B2 Ni13 Sc3 [P6/mmm] by ML-r²SCAN → elastic stiffness constant C44 76.6 GPa
Cs3Y2UTe6 [C2/m] by ML-r2SCAN+rVV10 shifted to the HSE06 gap → n(0) 2.45
V4Rh5Cu [P4/mmm] by ML-r²SCAN → imaginary part of the interband dielectric function at 0.75 eV 60
Be5Bi2Te3As2Se8 [Amm2] by ML-HSE06 → predicted minimum vertical band gap in the presence of SOC 1.01 eV